Estimates, from a fitted model

It is known that BaFeO2 has an ML-estimated bulk modulus B of 78 GPa.
The room-temperature ML-estimated bulk modulus in P2CS is 45 GPa.